ML estimates for materials that may not exist (not first-principles results):

crystal; symmetry; theory; universal anisotropy index
tetragonal SrCu2ZnSi; I4mm; ML-r²SCAN; 1.09